compound  space group  theory  Drude plasma frequency calculated with r2SCAN [eV]
Ti3AuIr2  R-3  ML-DFT-r2SCAN  2.9